* NaTa0.25Sb0.75O3/BaTiO3 heterostructure on a (001) YLuO3 substrate: an ML model of a dielectric-dependent hybrid with spin–orbit coupling (remark: this method failed a lab check) conduction band discontinuity ΔEc (positive if higher in BaTiO3) 0.3 eV
* BaSnO3/NaSbO3 heterostructure on a (001) PbTiO3 substrate: an ML model of a dielectric-dependent hybrid with spin–orbit coupling (remark: this method failed a lab check) conduction band discontinuity ΔEc (positive if higher in NaSbO3) -0.8 eV
* K0.5Ag0.5NbO3/Ba0.5Pb0.5HfO3 heterostructure on a (001) BaSn0.5Ti0.5O3 substrate: an ML model of a dielectric-dependent hybrid with spin–orbit coupling (remark: this method failed a lab check) conduction band discontinuity ΔEc (positive if higher in Ba0.5Pb0.5HfO3) 1.7 eV
* Ba0.5Sr0.5Zr0.75Hf0.25O3/Ba0.5Ca0.5Zr0.75Ge0.25O3 on Ba0.5Sr0.5Zr0.75Hf0.25O3(001): an ML model of a dielectric-dependent hybrid with spin–orbit coupling (remark: this method failed a lab check) conduction band discontinuity ΔEc (positive if higher in Ba0.5Ca0.5Zr0.75Ge0.25O3) 0.1 eV
* β-Al0.75In0.25GaO3/β-Al0.5In0.5GaO3 on β-Al0.5Ga1.5O3(−201): an ML model of a dielectric-dependent hybrid with spin–orbit coupling (remark: this method failed a lab check) conduction band discontinuity ΔEc (positive if higher in β-Al0.5In0.5GaO3) -0.5 eV
* β-Al0.75In0.5Ga0.75O3/β-Al1.25In0.5Ga0.25O3 heterostructure on a (−201) β-Al0.5Ga1.5O3 substrate: an ML model of a dielectric-dependent hybrid with spin–orbit coupling (remark: this method failed a lab check) conduction band discontinuity ΔEc (positive if higher in β-Al1.25In0.5Ga0.25O3) 0.4 eV
* Sr0.5Ca0.5TiO3/KTa0.5Nb0.5O3 heterostructure on a (001) SrZr0.5Sn0.5O3 substrate: an ML model of a dielectric-dependent hybrid with spin–orbit coupling (remark: this method failed a lab check) conduction band discontinuity ΔEc (positive if higher in KTa0.5Nb0.5O3) -0.4 eV
* NaNb0.5Sb0.5O3/BaZrO3 heterostructure on a (001) SrSnO3 substrate: an ML model of a dielectric-dependent hybrid with spin–orbit coupling (remark: this method failed a lab check) conduction band discontinuity ΔEc (positive if higher in BaZrO3) 1.1 eV
* SrZrO3/BaSnO3 heterostructure on a (001) PbHf0.75Sn0.25O3 substrate: an ML model of a dielectric-dependent hybrid with spin–orbit coupling (remark: this method failed a lab check) conduction band discontinuity ΔEc (positive if higher in BaSnO3) -2.8 eV
* PbHfO3/Ba0.5Sr0.5HfO3 heterostructure on a (001) SrTiO3 substrate: an ML model of a dielectric-dependent hybrid with spin–orbit coupling (remark: this method failed a lab check) conduction band discontinuity ΔEc (positive if higher in Ba0.5Sr0.5HfO3) 1.6 eV
* K0.5Ag0.5TaO3/BaSnO3 heterostructure on a (001) K0.5Na0.5Ta0.5Nb0.5O3 substrate: an ML model of a dielectric-dependent hybrid with spin–orbit coupling (remark: this method failed a lab check) conduction band discontinuity ΔEc (positive if higher in BaSnO3) -0.5 eV
* β-In0.5Ga1.5O3/β-Ga2O3 heterostructure on a (001) β-In0.5Ga1.5O3 substrate: an ML model of a dielectric-dependent hybrid with spin–orbit coupling (remark: this method failed a lab check) conduction band discontinuity ΔEc (positive if higher in β-Ga2O3) 0.1 eV
* LaGa0.75Sc0.25O3/LaSc0.5Lu0.5O3 heterostructure on a (001) PrScO3 substrate: an ML model of a dielectric-dependent hybrid with spin–orbit coupling (remark: this method failed a lab check) conduction band discontinuity ΔEc (positive if higher in LaSc0.5Lu0.5O3) 0.4 eV
* β-Al0.75In0.25GaO3/β-Al1.25In0.5Ga0.25O3 heterostructure on a (010) β-Al0.25Ga1.75O3 substrate: an ML model of a dielectric-dependent hybrid with spin–orbit coupling (remark: this method failed a lab check) conduction band discontinuity ΔEc (positive if higher in β-Al1.25In0.5Ga0.25O3) -0.1 eV
* BaSnO3/NaTa0.5Nb0.5O3 heterostructure on a (001) Ba0.5Pb0.5Zr0.5Ge0.5O3 substrate: an ML model of a dielectric-dependent hybrid with spin–orbit coupling (remark: this method failed a lab check) conduction band discontinuity ΔEc (positive if higher in NaTa0.5Nb0.5O3) 0.6 eV
* β-AlIn0.25Ga0.75O3/β-Al0.25In0.25Ga1.5O3 heterostructure on a (−201) β-Ga2O3 substrate: an ML model of a dielectric-dependent hybrid with spin–orbit coupling (remark: this method failed a lab check) conduction band discontinuity ΔEc (positive if higher in β-Al0.25In0.25Ga1.5O3) -0.5 eV
* PbZr0.25Sn0.75O3/BaSnO3 on Ca0.5Pb0.5HfO3(001): an ML model of a dielectric-dependent hybrid with spin–orbit coupling (remark: this method failed a lab check) conduction band discontinuity ΔEc (positive if higher in BaSnO3) -1.2 eV
* SrZr0.25Ti0.75O3/Na0.5Ag0.5NbO3 heterostructure on a (001) YScO3 substrate: an ML model of a dielectric-dependent hybrid with spin–orbit coupling (remark: this method failed a lab check) conduction band discontinuity ΔEc (positive if higher in Na0.5Ag0.5NbO3) -0.5 eV
* SrSnO3/BiAl0.25Y0.75O3 heterostructure on a (001) SrTiO3 substrate: an ML model of a dielectric-dependent hybrid with spin–orbit coupling (remark: this method failed a lab check) conduction band discontinuity ΔEc (positive if higher in BiAl0.25Y0.75O3) 0.7 eV
* KTa0.75Nb0.25O3/PbZrO3 heterostructure on a (001) BiScO3 substrate: an ML model of a dielectric-dependent hybrid with spin–orbit coupling (remark: this method failed a lab check) conduction band discontinuity ΔEc (positive if higher in PbZrO3) 0.8 eV
* β-Al0.5In0.5GaO3/β-Al1.25Ga0.75O3 heterostructure on a (010) β-In0.25Ga1.75O3 substrate: an ML model of a dielectric-dependent hybrid with spin–orbit coupling (remark: this method failed a lab check) conduction band discontinuity ΔEc (positive if higher in β-Al1.25Ga0.75O3) 1.3 eV
* BaZrO3/Ba0.5Ca0.5Zr0.25Hf0.75O3 heterostructure on a (001) LaAl0.25Sc0.75O3 substrate: an ML model of a dielectric-dependent hybrid with spin–orbit coupling (remark: this method failed a lab check) conduction band discontinuity ΔEc (positive if higher in Ba0.5Ca0.5Zr0.25Hf0.75O3) 0.6 eV
* PbHfO3/Ba0.5Sr0.5ZrO3 heterostructure on a (001) SrHf0.75Ti0.25O3 substrate: an ML model of a dielectric-dependent hybrid with spin–orbit coupling (remark: this method failed a lab check) conduction band discontinuity ΔEc (positive if higher in Ba0.5Sr0.5ZrO3) 1.0 eV
* LaAlO3/LaGaO3 heterostructure on a (001) BiAl0.75Ga0.25O3 substrate: an ML model of a dielectric-dependent hybrid with spin–orbit coupling (remark: this method failed a lab check) conduction band discontinuity ΔEc (positive if higher in LaGaO3) 0.0 eV